1. ScHfZnAl (P4mm): ML-DFT (r2SCAN) longitudinal speed of sound 4.8 km/s
2. Lu7ThV5Re2OsB32 (Pm): ML-DFT (r2SCAN) cell volume per atom 9.8 Å³ per atom